Neural-network predictions for known or invented materials.

ML-r²SCAN run on SrHfWO6 [P-62m], at 300 K finished: lattice thermal conductivity κ_l in the absence of isotopic disorder = 4.1 W/m·K
ML-r²SCAN run on Cu2MgSe2 [Pnnm], temperature: 300 finished: Tr(κ_L)/3 of the isotopically pure material at 300 K (BTE, r2SCAN functional) = 0.83 W/m·K
ML-r2SCAN+rVV10 run on MgCdSn2P4 [I-4] finished: Tr(κ_L)/3 of the isotopically pure material at 300 K (BTE, r2SCAN functional) = 15.3 W/m·K
ML-r2SCAN+rVV10 run on Nd3FeGaS7 [P6_3] finished: Tr(κ_L)/3 of the isotopically pure material at 300 K (BTE, r2SCAN functional) = 0.97 W/m·K
ML-r²SCAN run on Th2Zr2Cd2Te5S5 [P-1], at 300 K finished: lattice thermal conductivity κ_l in the absence of isotopic disorder = 1.87 W/m·K
ML-r2SCAN+rVV10 run on Mo2SiS6 [R3m], temperature: 300 finished: Tr(κ_L)/3 of the isotopically pure material at 300 K (BTE, r2SCAN functional) = 56 W/m·K
ML-r²SCAN run on SiAsN3 [P2_1], at 300 K finished: lattice thermal conductivity κ_l in the absence of isotopic disorder = 64 W/m·K
ML-r²SCAN run on ErAsO4 [I41/amd], at 300 K finished: lattice thermal conductivity κ_l in the absence of isotopic disorder = 11.6 W/m·K
ML-r²SCAN run on Ba3SiS5 [I4/mcm], temperature: 300 finished: Tr(κ_L)/3 of the isotopically pure material at 300 K (BTE, r2SCAN functional) = 0.87 W/m·K
ML-r²SCAN run on CaCuScSe3 [Cmcm], at 300 K finished: lattice thermal conductivity κ_l in the absence of isotopic disorder = 1.95 W/m·K
ML-r2SCAN+rVV10 run on RbGdTiS4 [P2_1], at 300 K finished: lattice thermal conductivity κ_l in the absence of isotopic disorder = 1.02 W/m·K
ML-r2SCAN+rVV10 run on BiGa15Te8Se32 [I-4] finished: Tr(κ_L)/3 of the isotopically pure material at 300 K (BTE, r2SCAN functional) = 1.56 W/m·K